Output of a DFT surrogate for possibly hypothetical materials (not first-principles results):

Nb₃Au contact on GaAs(001) by ML-r2SCAN with HSE06 band edges (remark: this method failed a lab check) => barrier height Φ_Bn 0.61 eV
WB on Si(001), with segregated B by ML-r2SCAN with HSE06 band edges (remark: this method failed a lab check) => barrier height Φ_Bn 0.62 eV
Ni₃Sn₄ contact on AlGaN₂(0001) by ML-r2SCAN with HSE06 band edges (remark: this method failed a lab check) => barrier height Φ_Bn 1.71 eV
ErAu on AlGaN2(000-1) by ML-r2SCAN with HSE06 band edges (remark: this method failed a lab check; 4f levels left out) => barrier height Φ_Bn 1.55 eV
RuB₂ contact on Cd₂SeTe(001) by ML-r2SCAN with HSE06 band edges (remark: this method failed a lab check) => barrier height Φ_Bn -0.05 eV
PtAl2 on BAs(001) by ML-r2SCAN with HSE06 band edges (remark: this method failed a lab check) => barrier height Φ_Bn 1.40 eV
Zr₂Rh contact on 4H-SiC(000-1) by ML-r2SCAN with HSE06 band edges (remark: this method failed a lab check) => barrier height Φ_Bn 1.58 eV
ScH₂ contact on Si(110) by ML-r2SCAN with HSE06 band edges (remark: this method failed a lab check) => barrier height Φ_Bn 0.31 eV
ZrPd₃ contact on Ge(110) by ML-r2SCAN with HSE06 band edges (remark: this method failed a lab check) => barrier height Φ_Bn 0.53 eV
Ni contact on Ge(111) by ML-r2SCAN with HSE06 band edges (remark: this method failed a lab check) => barrier height Φ_Bn 0.64 eV
Ag₃In contact on SiGe(110) by ML-r2SCAN with HSE06 band edges (remark: this method failed a lab check) => barrier height Φ_Bn 0.83 eV
VRh3 on diamond(110) by ML-r2SCAN with HSE06 band edges (remark: this method failed a lab check) => barrier height Φ_Bn 4.28 eV
La₃Se₄ contact on AlN(0001) by ML-r2SCAN with HSE06 band edges (remark: this method failed a lab check) => barrier height Φ_Bn 1.15 eV
Pd₂B contact on Si(111) by ML-r2SCAN with HSE06 band edges (remark: this method failed a lab check) => barrier height Φ_Bn 0.61 eV
ZrIr₃ contact on F-terminated diamond(001) by ML-r2SCAN with HSE06 band edges (remark: this method failed a lab check) => barrier height Φ_Bn 0.79 eV
NbCr₂ contact on β-Ga₂O₃(001) by ML-r2SCAN with HSE06 band edges (remark: this method failed a lab check) => barrier height Φ_Bn 0.15 eV
In contact on c-BN(001) by ML-r2SCAN with HSE06 band edges (remark: this method failed a lab check) => barrier height Φ_Bn 3.19 eV
ZrRuSi contact on AlN(0001) by ML-r2SCAN with HSE06 band edges (remark: this method failed a lab check) => barrier height Φ_Bn 2.68 eV
ScRh contact on Si(110), with segregated Al by ML-r2SCAN with HSE06 band edges (remark: this method failed a lab check) => barrier height Φ_Bn 0.43 eV
Pd₅In₃ contact on GaN(10-10) by ML-r2SCAN with HSE06 band edges (remark: this method failed a lab check) => barrier height Φ_Bn 1.44 eV
LuSi contact on GaP(110) by ML-r2SCAN with HSE06 band edges (remark: this method failed a lab check) => barrier height Φ_Bn 1.11 eV
VPt₂ contact on AlSb(001) by ML-r2SCAN with HSE06 band edges (remark: this method failed a lab check) => barrier height Φ_Bn 1.08 eV
Sc₅Si₃ contact on Si(111), with segregated Zn by ML-r2SCAN with HSE06 band edges (remark: this method failed a lab check) => barrier height Φ_Bn 0.24 eV
TiN contact on 4H-SiC(000-1) by ML-r2SCAN with HSE06 band edges (remark: this method failed a lab check) => barrier height Φ_Bn 0.93 eV
ZrC contact on AlSb(001) by ML-r2SCAN with HSE06 band edges (remark: this method failed a lab check) => barrier height Φ_Bn 0.80 eV
Mg₂Y contact on ZnO(0001) by ML-r2SCAN with HSE06 band edges (remark: this method failed a lab check) => barrier height Φ_Bn -0.12 eV
Dy on SiGe(110) by ML-r2SCAN with HSE06 band edges (remark: this method failed a lab check; 4f levels left out) => barrier height Φ_Bn 0.59 eV
PtSi contact on 6H-SiC(000-1) by ML-r2SCAN with HSE06 band edges (remark: this method failed a lab check) => barrier height Φ_Bn 1.24 eV
Y5Si3 on AlP(110) by ML-r2SCAN with HSE06 band edges (remark: this method failed a lab check) => barrier height Φ_Bn 0.45 eV
YSb on ZnO(10-10) by ML-r2SCAN with HSE06 band edges (remark: this method failed a lab check) => barrier height Φ_Bn -0.18 eV
Nb₃Ir contact on c-BN(001) by ML-r2SCAN with HSE06 band edges (remark: this method failed a lab check) => barrier height Φ_Bn 3.46 eV
V3Pd on GaN(10-10) by ML-r2SCAN with HSE06 band edges (remark: this method failed a lab check) => barrier height Φ_Bn 0.75 eV